Task: estimate the ML-DFT-HSE06 result for the Zr₄Ti₃Se₈O₂₄(010) surface (P1) (from the bulk band edges).
Answer: ionization potential 5.80 eV

Q: What does ML-r2SCAN+rVV10 with HSE06 band edges give for Pm-3m LuPd(111) on C2/m As2Te3(100) (remark: this method failed a lab check)?
A: The electron barrier is 0.23 eV.